Estimates, from a fitted model

For each compound: ML-estimated elastic constant C44 [GPa]; ML-estimated Debye θ [K]; ML-estimated formation enthalpy per atom [eV per atom]; ML-estimated compression modulus [GPa]; ML-estimated Young's modulus E [GPa]
intermetallic Nb3.49Al0.51: 37.3 300 -0.11 175 138
intermetallic CrCoRh: 152 470 -0.04 207 286
Nd2ZnO4 (neodymium zinc oxide): 51 390 -3.17 131 151
VCu2 (P6/mmm): 59 390 0.06 151 177
TiNi2: 90 440 -0.37 184 225
CrH3C2O5: 13.8 390 -1.26 26.5 45.7
Co1.9Ni0.1B (cobalt nickel boride): 127 560 -0.26 239 277
YbO12 (ytterbium oxide): 6.9 230 -0.56 16.2 25.8
Cd2Hf2Sb4H2O15: 54 360 -2.00 106 135
Mo3Sb5.99Te1.01 (Im-3m): 70 280 -0.15 111 152